Machine-learning estimates, not calculations

cubic YMg(110) on rhombohedral Ga2O3(01-12) was studied in ML-r2SCAN+rVV10 (remark: this method failed a lab check: work of separation), where its work of separation equals 2.67 J/m².
B35 CoSn(10-10) on orthorhombic perovskite NaMgF3(010) was studied in ML-r2SCAN+rVV10 (remark: this method failed a lab check: work of separation), where its work of separation equals 0.76 J/m².